According to ML-r2SCAN+U, a (30-1)-oriented surface of monoclinic Mg5Co5O14 (space group No. 5) has a directionally averaged tensile surface stress of 1.3 N/m.
According to ML-r²SCAN, a (110)-oriented surface of monoclinic Zr4AsSe5 (space group No. 12) has a directionally averaged tensile surface stress of 0.2 N/m.
According to ML-r2SCAN+rVV10, a (010)-oriented surface of orthorhombic Ra3Sn2O7 (space group No. 65) has a directionally averaged tensile surface stress of 1.3 N/m.
According to ML-r²SCAN, a (105)-oriented surface of tetragonal Hf4Fe4Si7 (space group No. 139) has a directionally averaged tensile surface stress of 1.6 N/m.
At the ML-r2SCAN+rVV10 level, a (100)-oriented surface of monoclinic SeAsS3 (space group No. 11) shows a directionally averaged tensile surface stress of 0.1 N/m.
According to ML-r²SCAN, a (110)-oriented surface of orthorhombic MoCr3 (space group No. 63) has a directionally averaged tensile surface stress of 0.8 N/m.
At the ML-r²SCAN level, a (-112)-oriented surface of triclinic Y6Ag4Pd7F7 (space group No. 2) shows a directionally averaged tensile surface stress of 1.1 N/m.
At the ML-r²SCAN level, a (001)-oriented surface of tetragonal MgHf2Ag (space group No. 99) shows a directionally averaged tensile surface stress of 1.3 N/m.